formula & space group & system & functional & electron effective mass [electron masses] \\
\hline
PbBrCl$_2$ & P$\bar{1}$ & - & ML-r2SCAN+rVV10 & 2.1 \\
Ta2FeRuTe2 & Pm & - & ML-r²SCAN & 0.5 \\
C$_{18}$H$_{14}$N$_4$ & P$\bar{1}$ & - & ML-r2SCAN+rVV10 & 4 \\
sodium dysprosium technetium oxide Na$_2$DyTcO$_6$ & P2$_1$/c & - & ML-r²SCAN & 0.9 \\
Cs2GeW3O12 & C2 & - & ML-r²SCAN & 3 \\
BaSr7Ta4N12 & P2/c & - & ML-r²SCAN & 0.9 \\
potassium gadolinium sulfide KGdS$_2$ & R$\bar{3}$m & - & ML-r2SCAN+rVV10 & 0.7 \\
SrCaY2Lu2O8 & P-43m & - & ML-r²SCAN & 0.5 \\
molybdenum bismuth oxide MoBi$_2$O$_6$ & C2 & - & ML-r²SCAN & 2.2 \\
C$_4$H$_5$GdN$_2$O$_7$S & P2$_1$/c & - & ML-r2SCAN+rVV10 & 14 \\
C$_{10}$H$_6$CoP$_6$NaO$_8$ & P$\bar{1}$ & - & ML-r2SCAN+rVV10 & 15 \\
lithium lutetium bromide LiLuBr$_4$ & P2/c & - & ML-r2SCAN+rVV10 & 1.3 \\
barium cadmium gallium oxide BaCdGa$_4$O$_8$ & Imm2 & - & ML-r²SCAN & 0.3 \\
CaSO3 & R-3 & - & ML-r²SCAN & 2.6 \\
Ge$_2$Se$_3$ & Pnma & carriers: electrons & ML-HSE06 with spin-orbit coupling where it matters & 0.5 \\
Bi$_2$CO$_7$ & R$\bar{3}$m & - & ML-r²SCAN & 0.6 \\
strontium barium germanide SrBaGe & I4$_1$md & - & ML-r²SCAN & 0.3 \\
cesium cobalt titanium selenide Cs$_2$CoTi$_2$Se$_4$ & Fmmm & - & ML-r2SCAN+rVV10 & 1.6 \\
RbTlTiF6 & P312 & - & ML-r²SCAN & 27 \\
potassium tantalum selenide K$_3$TaSe$_4$ & Pmn2$_1$ & - & ML-r2SCAN+rVV10 & 2.2 \\
barium lead tungsten oxide Ba$_2$PbWO$_6$ & I4/mmm & - & ML-r²SCAN & 0.9 \\
Cs$_8$Sb$_2$Te & Immm & - & ML-r2SCAN+rVV10 & 0.3 \\
HfFe$_2$SnI$_6$F$_6$ & P2$_1$ & - & ML-r2SCAN+U & 15 \\
V$_7$Si$_3$O$_{14}$ & P2$_1$ & - & ML-r2SCAN+U & 17 \\
lanthanum tantalum gallium fluoride LaTa$_3$Ga$_2$F$_{18}$ & P2/c & - & ML-r2SCAN+rVV10 & 24 \\
beryllium arsenide BeAs$_2$ & P2$_1$/c & - & ML-r2SCAN+rVV10 & 0.4 \\
PrBe$_3$AlSe$_3$O$_{12}$ & P2$_1$ & - & ML-r²SCAN & 4 \\
barium oxide Ba$_2$O$_3$ & Pcca & - & ML-HSE06 with spin-orbit coupling where it matters, over all directions & 0.8 \\
NiGeO$_3$ & R$\bar{3}$ & - & ML-r2SCAN+U & 0.4 \\
praseodymium scandium gallium oxide PrSc$_5$Ga$_2$O$_{11}$ & P$\bar{1}$ & - & ML-r²SCAN & 2.1 \\
potassium strontium fluoride K$_2$SrF$_4$ & I$\bar{4}$2d & - & ML-r²SCAN & 0.6 \\
Cs$_2$WF$_2$Cl$_4$ & I4/mmm & - & ML-r2SCAN+U+rVV10 & 20 \\